InGaAs2(001) with a TiSi2 overlayer | ML-r2SCAN | interfacial energy γ: 0.92 J m-2
AlN(10-10) with a La4Rh3 overlayer | ML-r2SCAN | interfacial energy γ: 1.39 J m-2
Cd2SeTe(001) with a V3Pd overlayer | ML-r2SCAN | interfacial energy γ: 0.75 J m-2
AlGaSb2(001) with an IrGa overlayer | ML-r2SCAN | interfacial energy γ: 0.32 J m-2
β-Ga2O3(100) with a V4As3 overlayer | ML-r2SCAN | interfacial energy γ: 1.48 J m-2
GaN(000-1) with a Mo3Os overlayer | ML-r2SCAN | interfacial energy γ: 1.79 J m-2
InAlP2(001) with a VGe2 overlayer | ML-r2SCAN | interfacial energy γ: 1.00 J m-2
c-BN(001) with a VNi3 overlayer | ML-r2SCAN | interfacial energy γ: 3.70 J m-2
Ru on 6H-SiC(000-1) | ML-r2SCAN | interfacial energy γ: 1.38 J m-2
NiGa on 4H-SiC(0001) | ML-r2SCAN | interfacial energy γ: 1.63 J m-2
InP(001) with a Lu overlayer | ML-r2SCAN | interfacial energy γ: -3.23 J m-2
CdZnTe2(110) with a ZrAs overlayer | ML-r2SCAN | interfacial energy γ: 0.67 J m-2
CdZnTe2(001) with a ScCu2Ga overlayer | ML-r2SCAN | interfacial energy γ: -0.10 J m-2
AlN(10-10) with a Ni2Si overlayer | ML-r2SCAN | interfacial energy γ: 2.38 J m-2
Pd5B2 on AlP(110) | ML-r2SCAN | interfacial energy γ: 0.57 J m-2
IrO2 on AlSb(001) | ML-r2SCAN | interfacial energy γ: -5.05 J m-2